Within ML-r²SCAN, Mn<sub>5</sub>Cu<sub>2</sub>Si (space group No. 139) is found to have a K/G of 1.6.
Within ML-r²SCAN, Ca<sub>2</sub>Cu<sub>2</sub>SbP (space group No. 187) is found to have a K/G of 1.5.
Within ML-r2SCAN+rVV10, Ba<sub>8</sub>Ca<sub>2</sub>MgMoO<sub>14</sub> (space group No. 162) is found to have a K/G of 2.0.
Within ML-r²SCAN, Ba<sub>12</sub>Mg<sub>9</sub>Zr<sub>2</sub>Zn<sub>8</sub>Sn (space group No. 129) is found to have a K/G of 1.7.